Calculated results with some random noise added

{"formula": "Si2N2O", "sg": "Cmc21", "case": "migration of interstitial lithium, orthorhombic, charge +1", "xc": "approximate r2SCAN", "kinetic barrier to long-range diffusion (along [0 0 1]) [eV]": 0.14}